formula	space group	theory	result
Lu4Ni2C5	Pmm2	ML-r2SCAN meta-GGA	magnetization M 0.00 Bohr magnetons per atom
Ti22H24Ge2NiO8	P-1	ML-r2SCAN+rVV10	66 component of the elastic stiffness tensor in Voigt notation 64 GPa
Ba4AgBi8Rh3Au3	R-3	ML-r2SCAN+rVV10	lowest bare plasma energy over all polarisations 2.0 eV
BaPt2CuSn	Pca21	ML-r2SCAN meta-GGA	imaginary part of the dielectric constant due to interband transitions at 1.25 eV 20